- monoclinic Zr₂GeN₂ in C2/m, monoclinic: ML-DFT-r2SCAN free-carrier plasma frequency 3.69 eV